Neural-network predictions for possibly hypothetical materials.

## Al$_{3}$AgTi$_{2}$ [P3m1]
ML-DFT (r2SCAN) results
dielectric loss factor ε″ at 633 nm wavelength: 17.5

## Ga$_{7}$Ca$_{6}$ [R$\bar{3}$m]
ML-DFT (r2SCAN) results
dielectric loss factor ε″ at 633 nm wavelength: 13.7

## ZnPdAs$_{6}$ [Amm2]
ML-DFT (r2SCAN) results
dielectric loss factor ε″ at 633 nm wavelength: 19.5

## Ca$_{7}$N$_{20}$Hf$_{14}$ [Fmmm]
ML-DFT (r2SCAN) results
dielectric loss factor ε″ at 633 nm wavelength: 2.7

## Pd2Ca9Mn [P4/nmm]
ML-DFT (r2SCAN) results
dielectric loss factor ε″ at 633 nm wavelength: 6.4

## GaCuGeP$_{3}$ [P4/nmm]
ML-r²SCAN+rVV10 results
dielectric loss factor ε″ at 633 nm wavelength: 8.4

## Ru$_{4}$NiGe$_{5}$ [P4/mmm]
ML-DFT (r2SCAN) results
dielectric loss factor ε″ at 633 nm wavelength: 17.6

## AlZn$_{3}$Ag$_{4}$Dy$_{2}$ [P$\bar{4}$m2]
ML-DFT (r2SCAN) results
dielectric loss factor ε″ at 633 nm wavelength: 8.1

## MoScB$_{2}$ [Amm2]
ML-DFT (r2SCAN) results
dielectric loss factor ε″ at 633 nm wavelength: 18.6

## Cu$_{6}$AgPd [P4/mmm]
ML-DFT (r2SCAN) results
dielectric loss factor ε″ at 633 nm wavelength: 12.3

## CrV$_{3}$ [R$\bar{3}$m]
ML-DFT (r2SCAN) results
dielectric loss factor ε″ at 633 nm wavelength: 28.5

## AuPt$_{2}$Yb$_{4}$ [I$\bar{4}$2d]
ML-DFT (r2SCAN) results
dielectric loss factor ε″ at 633 nm wavelength: 17.6

## SrCa3Ga8Pt10 [P21/c]
ML-DFT (r2SCAN) results
dielectric loss factor ε″ at 633 nm wavelength: 16.3

## GaMnNbC [P$\bar{3}$m1]
ML-DFT (r2SCAN) results
dielectric loss factor ε″ at 633 nm wavelength: 22.0

## Ba$_{5}$Ge$_{5}$BPt$_{8}$ [P$\bar{3}$m1]
ML-DFT (r2SCAN) results
dielectric loss factor ε″ at 633 nm wavelength: 11.3

## Al$_{3}$VTi$_{2}$ [P4/mmm]
ML-DFT (r2SCAN) results
dielectric loss factor ε″ at 633 nm wavelength: 20.2

## Sn$_{6}$V$_{6}$Er [P6/mmm]
ML-DFT (r2SCAN) results
dielectric loss factor ε″ at 633 nm wavelength: 16.1

## Hf6Bi2N [P-3m1]
ML-DFT (r2SCAN) results
dielectric loss factor ε″ at 633 nm wavelength: 20.7

## AlCuCaSi$_{2}$ [P6$_{3}$/mcm]
ML-DFT (r2SCAN) results
dielectric loss factor ε″ at 633 nm wavelength: 17.7

## InPd2Sb2 [R-3m]
ML-DFT (r2SCAN) results
dielectric loss factor ε″ at 633 nm wavelength: 20.2

## WZn$_{16}$Mg$_{7}$CaN$_{7}$ [P4/mmm]
ML-DFT (r2SCAN) results
dielectric loss factor ε″ at 633 nm wavelength: 15.5

## PtGaNiY [Pmmm]
ML-DFT (r2SCAN) results
dielectric loss factor ε″ at 633 nm wavelength: 18.5

## BP$_{3}$Pd$_{7}$Pt$_{10}$ [C2/c]
ML-DFT (r2SCAN) results
dielectric loss factor ε″ at 633 nm wavelength: 21.5

## Tb5Se4 [R-3m]
ML-r²SCAN+rVV10 results
dielectric loss factor ε″ at 633 nm wavelength: 7.6